compound; functional; remark; interfacial work of separation [J/m^2]
Al(001) on Sr-ended SrHfO3(101) (orthorhombic perovskite structure); ML-r2SCAN+rVV10; this method failed a lab check; 1.20
Rh (111) on a tugarinovite-structured MoO₂ (010) substrate; ML-r2SCAN+rVV10; this method failed a lab check; 1.78
Au (111) on a rock salt-structured BaO (001) substrate; ML-r2SCAN+rVV10; this method failed a lab check; 0.80
Cu3Au(111) on Al-ended Ti3AlC2(0001) (312 MAX structure); ML-r2SCAN+rVV10; this method failed a lab check; 3.10
RuAl (110) on an O-terminated delafossite-structured PdCoO₂ (0001) substrate; ML-r2SCAN+rVV10; this method failed a lab check; 3.48
Cu (001) on a MnP-structured NiGe (011) substrate; ML-r2SCAN+rVV10; this method failed a lab check; 2.58
Zr (0001) on a delafossite-structured CuAlO₂ (011̄2) substrate; ML-r2SCAN+rVV10; this method failed a lab check; 2.60
Na (110) on a lithium niobate-structured LiNbO₃ (112̄0) substrate; ML-r2SCAN+rVV10; this method failed a lab check; 0.82
CuZn (110) on a rock salt-structured TiC (001) substrate; ML-r2SCAN+rVV10; this method failed a lab check; 2.17
AgMg(110) on BN(0001) (layered boron nitride structure); ML-r2SCAN+rVV10; this method failed a lab check; 0.30
Cd (0001) on a X2 oxyorthosilicate-structured Y₂SiO₅ (1̄11) substrate; ML-r2SCAN+rVV10; this method failed a lab check; 0.66
Au(111) on SrO(001) (rock salt structure); ML-r2SCAN+rVV10; this method failed a lab check; 0.84